Machine-learned estimates follow: all values approximate what the named method would give, and none is a calculation or measurement. Some random noise has been added.

Evaluating the pair binding energy (neutral charge states, negative if unbound) for the Si-on-O substitution with substitutional Si on the O site as its nearest neighbour in Sc2O3 (Ia-3) with surrogate HSE06 gives about 0.5 eV.
The surrogate HSE06 result for the pair binding energy (energy of the isolated neutral defects minus that of the neutral pair) of the nearest-neighbour pair of one Re atom in place of a host Te atom and a single Al adatom in monolayer MoTe2 is about 2.1 eV.
In this work, the binding energy for Re occupying one Zr site with Ta at a site normally held by Zr as its nearest neighbour in monoclinic ZrO2 (remark: all defects neutral) at the surrogate HSE06 level is about 3.0 eV.
The predicted binding energy (separated minus paired, all defects neutral) for the Ru_Cd substitutional defect as a nearest neighbour of the Bi_Te substitutional defect in zinc-blende CdTe, using surrogate HSE06, is about 1.78 eV.
The surrogate HSE06 result for the binding energy (drop in energy from two distant neutral defects to one neutral pair) of a defect pair in bixbyite In2O3 with the V_O defect next to interstitial Pd is 2.6 eV.
Next is rutile SnO2 containing Ba substituting for Sn and a single C atom replacing O as nearest neighbours, where surrogate HSE06 puts the neutral-state binding energy at about 2.5 eV.
Method: surrogate HSE06; property: binding energy (cost of moving the two defects far apart, all species neutral); structure: a single Ti interstitial in the first coordination shell of Re substituting for C in C; value: about 4.95 eV.
